Compound & Space group & Case & Functional & Remark & Result \\
\hline
Mg2BeS3 & Fdd2 & V_{S}, in the growth limit that most favours this defect & ML-r2SCAN with HSE06 band edges & further charges may be stable & defect formation energy E^f for a mid-gap Fermi level 1.8 eV \\
GeS2 & P42/nmc & Ge on S's site, in the growth that favours it most & ML-r2SCAN+rVV10 with HSE06 band edges & further charges may be stable & defect formation energy E^f for a mid-gap Fermi level 1.4 eV \\
Sc3O5 & C2/m & O_{i}, in the growth limit that most favours this defect & ML-r2SCAN with HSE06 band edges & further charges may be stable & defect formation energy E^f for a mid-gap Fermi level 0.8 eV \\
K2CuVS4 & Fddd & Vac_{S}, in the growth limit that most favours this defect & ML-r2SCAN+rVV10 with HSE06 band edges & further charges may be stable & defect formation energy E^f for a mid-gap Fermi level 2.2 eV \\
AgZnGaTe3 & Cm & Ga_{Zn}, in the growth limit that most favours this defect & ML-r2SCAN+rVV10 with HSE06 band edges & further charges may be stable & defect formation energy E^f for a mid-gap Fermi level 0.4 eV \\
TbVO4 & I41/a & V vacancy, in the growth that favours it most & ML-r2SCAN with HSE06 band edges & further charges may be stable & defect formation energy E^f for a mid-gap Fermi level 6.0 eV \\
Bi6Ti3TeO18 & P1 & Gd_{Bi}, in the growth limit that most favours this defect & ML-r2SCAN with HSE06 band edges & further charges may be stable & defect formation energy E^f for a mid-gap Fermi level 0.1 eV \\
Ti2ON2 & Cmc2_1 & N_{i}, in the growth limit that most favours this defect & ML-r2SCAN with HSE06 band edges & further charges may be stable & defect formation energy E^f for a mid-gap Fermi level 3.1 eV \\
Sr2TeSe & P3m1 & Te_{i}, in the growth limit that most favours this defect & ML-r2SCAN+rVV10 with HSE06 band edges & further charges may be stable & defect formation energy E^f for a mid-gap Fermi level 1.9 eV \\
ZnGa3GeP5 & C222_1 & Pd_{Ge} & an ML model of the study of a defect (r2SCAN+rVV10, against HSE06's band edges) & further charges may be stable & formation energy of the defect with the Fermi level at mid-gap, under growth conditions that favour it 2.0 eV \\
Mg4Zr7SnO20 & Cmcm & F on O's site, in the growth that favours it most & ML-r2SCAN with HSE06 band edges & further charges may be stable & defect formation energy E^f for a mid-gap Fermi level -0.2 eV \\
AgInTeS & Cc & Sr_{Ag}, in the growth limit that most favours this defect & ML-r2SCAN+rVV10 with HSE06 band edges & further charges may be stable & defect formation energy E^f for a mid-gap Fermi level 1.3 eV \\
HgCdZn2Te4 & I-4 & H_{i} & an ML model of the study of a defect (r2SCAN+rVV10, against HSE06's band edges) & further charges may be stable & formation energy of the defect with the Fermi level at mid-gap, under growth conditions that favour it 1.8 eV \\
Be3Si2O7 & P2_1 & S_{i} & an ML model of the study of a defect (r2SCAN, against HSE06's band edges) & further charges may be stable & formation energy of the defect with the Fermi level at mid-gap, under growth conditions that favour it 4.8 eV \\
TiS2 & R-3m & H_{i}, in the growth limit that most favours this defect & ML-r2SCAN+rVV10 with HSE06 band edges & further charges may be stable & defect formation energy E^f for a mid-gap Fermi level 0.8 eV \\
Ag2CdSiS4 & I-42m & Ca_{Ag} & an ML model of the study of a defect (r2SCAN, against HSE06's band edges) & further charges may be stable & formation energy of the defect with the Fermi level at mid-gap, under growth conditions that favour it 1.2 eV \\
La2BeGa2O7 & P-42_1m & O_{i}, in the growth limit that most favours this defect & ML-r2SCAN with HSE06 band edges & further charges may be stable & defect formation energy E^f for a mid-gap Fermi level 1.5 eV \\
Li2ZnF4 & C2/m & interstitial F, in the growth that favours it most & ML-r2SCAN with HSE06 band edges & further charges may be stable & defect formation energy E^f for a mid-gap Fermi level 0.1 eV \\
Mn2AgAsSeS3 & P-1 & Ag vacancy, in the growth that favours it most & ML-r2SCAN with HSE06 band edges & further charges may be stable & defect formation energy E^f for a mid-gap Fermi level 0.1 eV \\
GaAl7N8 & Cm & Mg_{Al} & an ML model of the study of a defect (r2SCAN, against HSE06's band edges, with one trapped carrier's self-interaction removed) & further charges may be stable & formation energy of the defect with the Fermi level at mid-gap, under growth conditions that favour it 0.5 eV \\
BaTi2O5 & Pnma & C_{O}, in the growth limit that most favours this defect & ML-r2SCAN with HSE06 band edges & further charges may be stable & defect formation energy E^f for a mid-gap Fermi level 2.8 eV \\
Ca4P2O & I4/mmm & H_{i} & an ML model of the study of a defect (r2SCAN, against HSE06's band edges) & further charges may be stable & formation energy of the defect with the Fermi level at mid-gap, under growth conditions that favour it 1.2 eV \\
Sc4C3 & I-43d & Dy_{Sc}, in the growth limit that most favours this defect & ML-r2SCAN with HSE06 band edges & further charges may be stable & defect formation energy E^f for a mid-gap Fermi level 0.5 eV \\
In2GeS4 & Pnma & Cl_{S}, in the growth limit that most favours this defect & ML-r2SCAN with HSE06 band edges & further charges may be stable & defect formation energy E^f for a mid-gap Fermi level 0.2 eV \\
MgGeO3 & Cmcm & H_{i} & an ML model of the study of a defect (r2SCAN, against HSE06's band edges) & further charges may be stable & formation energy of the defect with the Fermi level at mid-gap, under growth conditions that favour it 0.6 eV \\
CdAl3SiN5 & P2_1 & V_{Cd} & an ML model of the study of a defect (r2SCAN, against HSE06's band edges, with one trapped carrier's self-interaction removed) & further charges may be stable & formation energy of the defect with the Fermi level at mid-gap, under growth conditions that favour it 3.4 eV \\
SrCaYAgHg2O6 & P21/m & Li on Hg's site & an ML model of the study of a defect (r2SCAN+rVV10, against HSE06's band edges, with one trapped carrier's self-interaction removed) & further charges may be stable & formation energy of the defect with the Fermi level at mid-gap, under growth conditions that favour it 0.8 eV \\
Sb3CuSiS7 & P63 & Cu on Sb's site, in the growth that favours it most & ML-r2SCAN with HSE06 band edges & further charges may be stable & defect formation energy E^f for a mid-gap Fermi level 0.8 eV \\
OsZnSi & Fdd2 & Si_{i}, in the growth limit that most favours this defect & ML-r2SCAN with HSE06 band edges & further charges may be stable & defect formation energy E^f for a mid-gap Fermi level 4.4 eV \\
AgGaS2 & I4/mcm & Ag vacancy, in the growth that favours it most & ML-r2SCAN with HSE06 band edges & further charges may be stable & defect formation energy E^f for a mid-gap Fermi level -0.1 eV \\
PbTa7O19 & P2 & As_{O}, in the growth limit that most favours this defect & ML-r2SCAN with HSE06 band edges & further charges may be stable & defect formation energy E^f for a mid-gap Fermi level 3.4 eV \\
AlP & F-43m & Au_{Al} & an ML model of the study of a defect (r2SCAN, against HSE06's band edges) & further charges may be stable & formation energy of the defect with the Fermi level at mid-gap, under growth conditions that favour it 2.1 eV \\